The numbers that follow are not calculations or measurements: all are machine-learned estimates of what the specified method would give. Some random noise has been added.

Applied to the Re(0001)-on-WO3(010) interface carrying 9.0 atoms/nm² of Si (remark: not checked against measurements), estimated DFT-r2SCAN gives the relaxed separation energy per unit area as about 1.03 J m⁻².
We consider the Mo(110)/tetragonal zirconia-type ZrO2(101) stack with H at a dose of 1.3e15 cm^-2 between the layers (remark: this method failed a lab check: a work of adhesion's change between two substrates), for which the estimated r2SCAN+rVV10 relaxed separation energy per unit area is about 0.26 J m⁻².
Estimated DFT-r2SCAN predicts the dopant segregation energy (positive if the dopant prefers the semiconductor interior to every interface site) for a single Nb interstitial placed at the BaGe-on-Si(001) interface (remark: an idealized interface) to be -0.7 eV.
The value we adopt for the estimated DFT-HSE06 trap binding energy (last interstitial only, all species neutral, positive if trapped) of a monovacancy with two C substituted in its first shell in elemental silicon (Si) after capturing a single C interstitial is about 3.64 eV.
Estimated DFT-r2SCAN puts the film-substrate work of separation (including relaxation, with the impurity remaining on the surface where it is more stable) for BaO-terminated BaTiO3(001) covered first with 5.3 atoms/nm² of Mg and then with Ta(110) (remark: not checked against measurements) at 1.13 J m⁻².
Within the estimated DFT-HSE06 approximation, the full dissociation energy (cost of separating the cluster into a vacancy and individual dopants, all neutral) for a vacancy whose nearest neighbours include three Al in Si-I takes the value about 3.7 eV.
